Neural-network predictions for real and hypothetical materials:

Within ML-DFT-r2SCAN, monoclinic Cu6TeSe2 (space group #15) is found to have a bulk modulus B of 54 GPa.
Na(110) on a C-terminated W2C(110) substrate was studied in ML-r2SCAN+rVV10 (remark: this method failed a lab check), where its work of separation W_sep equals 1.50 J/m2.
Within ML-DFT-r2SCAN, tetragonal RhPdCu2SrAl3 (space group #129) is found to have a bulk modulus B of 86 GPa.
A neutral missing Si atom (VSi) in trigonal CuSi2Te3 (space group #164) (under silicon-rich conditions) was studied in ML-r2SCAN+rVV10, where its defect formation enthalpy ΔH_f equals -0.19 eV.